Task: estimate the ML-r2SCAN+rVV10 result for the (101) surface of K2IMn2O7 (space group P-421m).
Answer: γ_surf 0.43 J/m2